According to ML-r2SCAN+rVV10, the (100) face of LiSc3O5 in Pnma, no. 62 has an ionization potential of 6.04 eV.
According to ML-r2SCAN, the (111) face of Ca2TiBe2SnO8 in Cc, no. 9 has an ionization potential of 5.88 eV.
At the ML-r2SCAN+rVV10 level, the (010) face of H18C26I3N3O10 in C2, no. 5 shows an ionization potential of 5.78 eV.
According to ML-r2SCAN+rVV10, the (100) face of CuGa2AsS2 in I-4m2, no. 119 has an ionization potential of 5.07 eV.
At the ML-r2SCAN level, the (0001) face of YN in P63/mmc, no. 194 shows an ionization potential of 3.65 eV.
According to ML-r2SCAN+rVV10, the (0001) face of Hf(SO3)2 in P-3, no. 147 has an ionization potential of 6.75 eV.
According to ML-r2SCAN+rVV10, the (100) surface of C5H4O3 in P212121 has an ionization potential of 6.22 eV.
According to ML-r2SCAN, the (111) face of Bi2CuInO6 in P1, no. 1 has an ionization potential of 5.40 eV.
According to ML-r2SCAN+rVV10, the (001) face of RbPuH2Cl8 in P-1, no. 2 has an ionization potential of 7.58 eV.
At the ML-r2SCAN+rVV10 level, the (001) face of Cs4AuCl3 in P4/mmm, no. 123 shows an ionization potential of 4.57 eV.
According to ML-r2SCAN, the (201) face of SrNb2O6 in Pnma, no. 62 has an ionization potential of 6.03 eV.
According to ML-r2SCAN+U, the (110) face of CaFeGaO4 in P4122, no. 91 has an ionization potential of 4.91 eV.
At the ML-r2SCAN level, the (101) face of Sr2GeO4 in I-42d, no. 122 shows an ionization potential of 4.49 eV.
According to ML-r2SCAN+rVV10, the (110) face of CuMg2GaSe4 in I-42m, no. 121 has an ionization potential of 5.49 eV.
According to ML-r2SCAN, the (31-1) face of GeTaO4 in C2/m, no. 12 has an ionization potential of 6.63 eV.
According to ML-r2SCAN+rVV10, the (100) surface of Li2SnOS2 in Cmc21 has an ionization potential of 6.24 eV.
At the ML-r2SCAN level, the (100) face of CrSiTeO8 in C2221, no. 20 shows an ionization potential of 8.36 eV.
According to ML-r2SCAN+rVV10, the (010) surface of Zn3CdSe4 in Pmn21 has an ionization potential of 5.94 eV.
At the ML-r2SCAN level, the (100) face of Nb2Si2O9 in Pmmn, no. 59 shows an ionization potential of 7.92 eV.
According to ML-r2SCAN, the (001) face of La3NbIn4O13 in P21/m, no. 11 has an ionization potential of 6.03 eV.
According to ML-r2SCAN+rVV10, the (001) face of YAgTe2 in P-421m, no. 113 has an ionization potential of 5.29 eV.
According to ML-r2SCAN+rVV10, the (0001) face of LaBr2F in P63/mmc, no. 194 has an ionization potential of 7.78 eV.
According to ML-r2SCAN+rVV10, the (10-10) surface of B3O3F3 in R-3c has an ionization potential of 9.44 eV.
According to ML-r2SCAN+rVV10, the (100) face of Ba2ScAs2F in P42/mcm, no. 132 has an ionization potential of 3.64 eV.
According to ML-r2SCAN, the (100) face of Na3Mg2Cl7 in Cmc21, no. 36 has an ionization potential of 7.36 eV.
According to ML-r2SCAN+rVV10, the (010) face of Nb6I13Cl in Cc, no. 9 has an ionization potential of 5.26 eV.
At the ML-r2SCAN+rVV10 level, the (0001) surface of RbPa3O8 in R-3m shows an ionization potential of 3.32 eV.
According to ML-r2SCAN+rVV10, the (102) face of Na2MgSiSe4 in I-4, no. 82 has an ionization potential of 5.33 eV.
At the ML-r2SCAN level, the (11-20) surface of MgTiNi2Bi2 in R3m shows an ionization potential of 4.23 eV.
According to ML-r2SCAN+rVV10, the (010) face of As2S3 in P21/c, no. 14 has an ionization potential of 6.00 eV.
According to ML-r2SCAN, the (100) surface of Pb2MnO4 in P-421c has an ionization potential of 4.68 eV.
According to ML-r2SCAN, the (10-2) face of Si4Te5Se3 in P21/c, no. 14 has an ionization potential of 5.55 eV.